N incorporated on the O sublattice (N_{O}) in CeScO₄ (No. 8) was studied in ML-DD-RSH-CAM (remark: further charges may be stable), where its trap level E_t − E_v (0/+) equals 2.35 eV.

Cr incorporated on the Te sublattice (Cr_{Te}) in antifluorite potassium telluride was studied in ML-DD-RSH-CAM (remark: further charges may be stable), where its trap level E_t − E_v (0/+) equals 2.02 eV.

The H interstitial (Hᵢ) in magnesium tungsten oxide (No. 13) was studied in ML-r²SCAN with HSE06 band edges (remark: further charges may be stable), where its trap level E_t − E_v (0/+) equals 3.98 eV.

Interstitial Mg in Ca2MgP2 (Cmc21) was studied in ML-r²SCAN+rVV10 with HSE06 band edges (remark: further charges may be stable), where its trap level E_t − E_v (0/+) equals 2.01 eV.

Within ML-DD-RSH-CAM, the H interstitial (Hᵢ) in yttrium niobate (No. 15) (remark: further charges may be stable) is found to have a trap level E_t − E_v (0/+) of 4.62 eV.

S on the Np site (S_{Np}) in NpLa₃K₄S₈ (No. 166) was studied in ML-DD-RSH-CAM (remark: further charges may be stable), where its trap level E_t − E_v (0/+) equals 1.00 eV.

Within ML-DD-RSH-CAM, Li incorporated on the Mg sublattice (Li_{Mg}) in MgBaO₂ (No. 63) (remark: further charges may be stable) is found to have a trap level E_t − E_v (0/+) of 1.13 eV.

S on Sb's site in InSbS3 (R3m) was studied in ML-hybrid DFT (HSE06) (remark: further charges may be stable), where its trap level E_t − E_v (0/+) equals 0.49 eV.